ML-r²SCAN+rVV10 shifted to the HSE06 gap predicts that C8H15B9O2Ru (space group P21, no. 4) has a threshold energy for direct absorption of 1 per micrometer of 4.32 eV.
ML-r²SCAN shifted to the HSE06 gap gives SrLi2Hg2Cl2O3 (space group C2) a threshold energy for direct absorption of 1 per micrometer of 4.01 eV.
ML-r²SCAN+rVV10 shifted to the HSE06 gap predicts that Tl6Si2GeTe9 (space group Pmm2) has a threshold energy for direct absorption of 1 per micrometer of 1.36 eV.
ML-r²SCAN+rVV10 shifted to the HSE06 gap predicts that Ag2CsScCl6 (space group Fm-3m, no. 225) has a threshold energy for direct absorption of 1 per micrometer of 4.65 eV.
ML-r²SCAN shifted to the HSE06 gap gives CsAlCl4 (space group I4/mcm, no. 140) a threshold energy for direct absorption of 1 per micrometer of 7.14 eV.
ML-r²SCAN shifted to the HSE06 gap predicts that BeSi6B6H10 (space group R3m, no. 160) has a threshold energy for direct absorption of 1 per micrometer of 3.45 eV.
ML-r²SCAN+rVV10 shifted to the HSE06 gap gives Fr(H2)(SH) (space group Pmc21, no. 26) a threshold energy for direct absorption of 1 per micrometer of 4.40 eV.
ML-r²SCAN+rVV10 shifted to the HSE06 gap predicts that Sc3Tl3ZnTe8 (space group C2, no. 5) has a threshold energy for direct absorption of 1 per micrometer of 1.44 eV.
ML-r²SCAN shifted to the HSE06 gap predicts that Ca2Hf7O16 (space group R-3, no. 148) has a threshold energy for direct absorption of 1 per micrometer of 6.23 eV.
ML-r²SCAN+U+rVV10 shifted to the HSE06 gap gives MgAl2Mo3F17 (space group C2/c, no. 15) a threshold energy for direct absorption of 1 per micrometer of 4.64 eV.
ML-r²SCAN+U shifted to the HSE06 gap predicts that Ca2ZnH7 (space group P21/c, no. 14) has a threshold energy for direct absorption of 1 per micrometer of 3.28 eV.
ML-r²SCAN shifted to the HSE06 gap gives K2SrTaO4F (space group Cmcm) a threshold energy for direct absorption of 1 per micrometer of 6.14 eV.
ML-r²SCAN shifted to the HSE06 gap predicts that Sr2CrTaO6 (space group P213, no. 198) has a threshold energy for direct absorption of 1 per micrometer of 4.54 eV.
ML-r²SCAN shifted to the HSE06 gap gives NaYMgF6 (space group P3, no. 143) a threshold energy for direct absorption of 1 per micrometer of 9.77 eV.
ML-r²SCAN+rVV10 shifted to the HSE06 gap gives Si16H11F3O (space group P-1, no. 2) a threshold energy for direct absorption of 1 per micrometer of 2.41 eV.
ML-r²SCAN+rVV10 shifted to the HSE06 gap predicts that Li3IBr2 (space group Imm2) has a threshold energy for direct absorption of 1 per micrometer of 5.54 eV.
ML-r²SCAN+U shifted to the HSE06 gap gives MnUI4Br2 (space group C2, no. 5) a threshold energy for direct absorption of 1 per micrometer of 2.16 eV.
ML-r²SCAN+U shifted to the HSE06 gap gives LiAc3Mn2O9 (space group P-3m1, no. 164) a threshold energy for direct absorption of 1 per micrometer of 3.97 eV.
ML-r²SCAN+rVV10 shifted to the HSE06 gap gives Ge13H14AgFN2O4S2 (space group P-1, no. 2) a threshold energy for direct absorption of 1 per micrometer of 3.00 eV.
ML-r²SCAN shifted to the HSE06 gap predicts that Ba3Pa3RhO12 (space group P63/mmc, no. 194) has a threshold energy for direct absorption of 1 per micrometer of 3.87 eV.
ML-r²SCAN shifted to the HSE06 gap gives Li2AgBr3 (space group Imm2) a threshold energy for direct absorption of 1 per micrometer of 4.31 eV.
ML-r²SCAN+rVV10 shifted to the HSE06 gap predicts that Ba2LaInSe4 (space group P2/m, no. 10) has a threshold energy for direct absorption of 1 per micrometer of 1.56 eV.
ML-r²SCAN shifted to the HSE06 gap predicts that Na2CuW2O8 (space group P-1, no. 2) has a threshold energy for direct absorption of 1 per micrometer of 3.97 eV.
ML-r²SCAN shifted to the HSE06 gap gives Ba3Hf3O6(BO3)2 (space group Pbca, no. 61) a threshold energy for direct absorption of 1 per micrometer of 6.20 eV.
ML-r²SCAN+rVV10 shifted to the HSE06 gap gives Ba7Sb3As2PdSe3 (space group C2/c, no. 15) a threshold energy for direct absorption of 1 per micrometer of 0.98 eV.
ML-r²SCAN shifted to the HSE06 gap+SOC gives BaMnCa2F8 (space group I-4, no. 82) a threshold energy for direct absorption of 1 per micrometer of 7.34 eV.
ML-r²SCAN shifted to the HSE06 gap+SOC predicts that CsKGeF6 (space group P312, no. 149) has a threshold energy for direct absorption of 1 per micrometer of 8.51 eV.
ML-r²SCAN+rVV10 shifted to the HSE06 gap predicts that AgAsSe3 (space group P212121, no. 19) has a threshold energy for direct absorption of 1 per micrometer of 1.70 eV.
ML-r²SCAN shifted to the HSE06 gap gives NiCdPdO4 (space group Pnma) a threshold energy for direct absorption of 1 per micrometer of 2.31 eV.
ML-r²SCAN shifted to the HSE06 gap gives Rb4Bi2Se5 (space group Cm, no. 8) a threshold energy for direct absorption of 1 per micrometer of 2.37 eV.
ML-r²SCAN+rVV10 shifted to the HSE06 gap gives Se16H12O2 (space group P21, no. 4) a threshold energy for direct absorption of 1 per micrometer of 2.49 eV.
ML-r²SCAN shifted to the HSE06 gap gives Li2Sc2TiS6 (space group C2/m, no. 12) a threshold energy for direct absorption of 1 per micrometer of 2.21 eV.